Task: estimate the ML-r2SCAN meta-GGA result for the Al(Pd) alloy at 900 K.
Answer: free energy of segregation to grain boundaries -0.36 eV